Surrogate-model predictions

## Pm-3m BaSnO3(100) on Fm-3m LaP(100)
ML-r2SCAN+rVV10 results
interfacial work of separation: 2.76 J/m^2

## I41/a CaWO4(101) on C2/c BiVO4(11-1)
ML-r2SCAN+rVV10 results
interfacial work of separation: 1.49 J/m^2

## Nb₃Ge(100)/ZrRu(100) interface
ML-r2SCAN+rVV10 results
interfacial work of separation: 5.08 J/m^2

## P-6m2 LiPd(10-10) on I4/mmm Pt2Si(112)
ML-r2SCAN+rVV10 results
interfacial work of separation: 3.58 J/m^2

## YbSi₂(101̄1)/hexagonal YSi₂(101̄1) interface
ML-r2SCAN+rVV10 results
interfacial work of separation: 1.76 J/m^2

## LaBi(100)/Co₂MnSi(111) interface
ML-r2SCAN+rVV10 results
interfacial work of separation: 2.32 J/m^2

## Hf₅Si₃(101̄0)/BP(110) interface
ML-r2SCAN+rVV10 results
remark: this method failed a lab check: work of separation
interfacial work of separation: 3.75 J/m^2

## Nb₃Sn(110)/NdRhO₃(100) interface
ML-r2SCAN+rVV10 results
remark: this method failed a lab check: work of separation
interfacial work of separation: 5.05 J/m^2

## CdZnTe₂(112) [zincblende (110)]/BaBiO₃(111) interface
ML-r2SCAN+rVV10 results
interfacial work of separation: 0.75 J/m^2

## TaB₂(0001)/Mo₅Si₃(101) interface
ML-r2SCAN+rVV10 results
interfacial work of separation: 5.05 J/m^2

## Zr₃Te(110)/Sr(101̄1) interface
ML-r2SCAN+rVV10 results
interfacial work of separation: 1.7 J/m^2

## Fm-3m ScAs(100) on Fd-3m ScNi2(100)
ML-r2SCAN+rVV10 results
interfacial work of separation: 2.21 J/m^2

## NbIr(100)/CoSi₂(111) interface
ML-r2SCAN+rVV10 results
interfacial work of separation: 4.32 J/m^2

## Be(0001)/K(111) interface
ML-r2SCAN+rVV10 results
interfacial work of separation: 1.18 J/m^2

## TmAu(110)/NbRu(111) interface
ML-r2SCAN+rVV10 results
interfacial work of separation: 3.44 J/m^2

## Nb₃Au(111)/TiTc(100) interface
ML-r2SCAN+rVV10 results
interfacial work of separation: 5.42 J/m^2

## Sr₂Nb₂O₇(010)/RbNdO₂(101̄4) interface
ML-r2SCAN+rVV10 results
interfacial work of separation: 1 J/m^2

## AgInSe₂(101)/CsBr(110) interface
ML-r2SCAN+rVV10 results
interfacial work of separation: 0.3 J/m^2

## MgH₂(110)/RbN₃(101) interface
ML-r2SCAN+rVV10 results
interfacial work of separation: 0.5 J/m^2

## Fm-3m LiF(100) on Pnma SrSnO3(010)
ML-r2SCAN+rVV10 results
interfacial work of separation: 1.22 J/m^2

## K(110) coating on In₂O₃(110) (bixbyite structure)
ML-r2SCAN+rVV10 results
remark: this method failed a lab check: a work of adhesion's change between two substrates
interfacial work of separation: 1.26 J/m^2

## NbRu(110)/Hf₃Al₃C₅(0001) interface
ML-r2SCAN+rVV10 results
interfacial work of separation: 3.64 J/m^2

## Dy(0001)/TiSb₂(112) interface
ML-r2SCAN+rVV10 results
interfacial work of separation: 2.61 J/m^2

## Be(101̄0)/Pd₂Si(101̄0) interface
ML-r2SCAN+rVV10 results
interfacial work of separation: 3.79 J/m^2